Estimated by a model fitted to DFT

MoN(0001)–Li(110) interface
functional: ML-r2SCAN+rVV10
remark: this method has passed no lab check, and failed one on pairs that react
work of separation W_sep: 3.32 J/m^2

cubic FeCo(110) on cubic Co2MnSi(111)
functional: ML-r2SCAN+rVV10
work of separation W_sep: 4.44 J/m^2

P31c Si3N4(10-10) on P-43m Cu3VS4(110)
functional: ML-r2SCAN+rVV10
work of separation W_sep: 1.53 J/m^2

tetragonal CoPt(100) on tetragonal Sr4P2O(001)
functional: ML-r2SCAN+rVV10
remark: this method failed a lab check: work of separation
work of separation W_sep: 1.88 J/m^2

rhombohedral LaCuO3(01-12) on orthorhombic Ru5Si3(010)
functional: ML-r2SCAN+rVV10
work of separation W_sep: 3.98 J/m^2

R3m InGaZnO4(11-20) on R-3m Ca2PI(0001)
functional: ML-r2SCAN+rVV10
work of separation W_sep: 0.34 J/m^2

tetragonal TiAl3(112) on fcc Pd(100)
functional: ML-r2SCAN+rVV10
work of separation W_sep: 4.6 J/m^2

tetragonal ZnGa2S4(100) on cubic BaS(100)
functional: ML-r2SCAN+rVV10
work of separation W_sep: 0.32 J/m^2

Fm-3m Al(111) on Pm-3n Nb3Au(100)
functional: ML-r2SCAN+rVV10
work of separation W_sep: 3.42 J/m^2

Ni2Si(100)–Ce(001) interface
functional: ML-r2SCAN+rVV10
remark: this method has passed no lab check, and failed one on pairs that react
work of separation W_sep: 3.44 J/m^2

ilmenite-type CaSnO3(0001) on tetragonal SnF4(001)
functional: ML-r2SCAN+rVV10
work of separation W_sep: 0.37 J/m^2

P63/mmc Lu(10-10) on Im-3m V(110)
functional: ML-r2SCAN+rVV10
work of separation W_sep: 3.58 J/m^2

fcc Cu(111) on cubic LaMg2(111)
functional: ML-r2SCAN+rVV10
work of separation W_sep: 2.53 J/m^2

tetragonal SrO2(001) on monoclinic YTaO4(001)
functional: ML-r2SCAN+rVV10
work of separation W_sep: 0.6 J/m^2

Pt(111) on Zr-ended CaZrO3(010) (orthorhombic perovskite structure)
functional: ML-r2SCAN+rVV10
remark: this method failed a lab check: a work of adhesion's change between two substrates
work of separation W_sep: 1.49 J/m^2

tetragonal TlInSe2(110) on trigonal HfSe2(0001)
functional: ML-r2SCAN+rVV10
work of separation W_sep: 0.24 J/m^2